Estimates, from a fitted model

Columns: ML-estimated high-frequency dielectric constant; ML-estimated θ_D [K]; ML-estimated incompressibility [GPa]; ML-estimated volume per atom [Å³]
SnClN, 4.60, 260, 40.2, 19.1
SnNb<sub>2</sub>S<sub>6</sub>, 12.7, 262, 48.8, 21
Pr<sub>6</sub>Ni<sub>2</sub>Ir<sub>4</sub>O<sub>19</sub>, 7.1, 364, 168, 12.3
Pb<sub>2</sub>Mg<sub>2</sub>Fe<sub>12</sub>O<sub>22</sub>, 5.7, 475, 166, 11.2
Ba<sub>5</sub>MnSb<sub>2</sub>O<sub>11</sub>, 3.96, 337, 102, 15.7
BrCl<sub>5</sub>, 3.73, 142, 6.7, 29
Cs<sub>2</sub>NaNbC<sub>2</sub>O<sub>7</sub>, 2.94, 267, 35.9, 16.4
Mg<sub>0.96</sub>Fe<sub>0.04</sub>O, 3.01, 906, 166, 9.4
EuC<sub>2</sub>S<sub>2</sub>O<sub>2</sub>, 3.85, 235, 26.7, 17.7
SeF4, 2.45, 184, 10.8, 15.7
Cs2Al2GeO6, 2.73, 329, 54, 17.0
EuGd<sub>1.88</sub>Dy<sub>0.12</sub>O<sub>4</sub>, 4.31, 349, 118, 15.5
RbMnPtF7, 2.49, 233, 33.8, 15.0
YCrSe<sub>3</sub> (No. 62), 10.7, 278, 74, 22
Sn<sub>2</sub>Sb<sub>2</sub>Te<sub>4</sub>Se (No. 166), 38.7, 175, 36.8, 31
CsNbGeO5 (Pnma), 3.63, 364, 72, 16.2
Cu<sub>2</sub>ZnSnS<sub>0.9</sub>Se<sub>3.1</sub> (No. 82), 8.5, 256, 62, 22
Al0.84In0.16N, 4.45, 760, 186, 11.1
Sr<sub>2</sub>Ni(BrO)<sub>2</sub>, 3.92, 249, 49.2, 19.5
Eu6CrFeTe3O10, 6.6, 287, 101, 17.0
CuTi<sub>0.2</sub>Ge<sub>1.8</sub>Se<sub>4</sub>, 9.3, 205, 31.7, 24
Ce<sub>0.4</sub>Mg<sub>0.6</sub>Fe<sub>4</sub>P<sub>12</sub> (No. 204), 20.6, 677, 144, 13.9
Al0.68In0.32N, 4.72, 649, 177, 11.8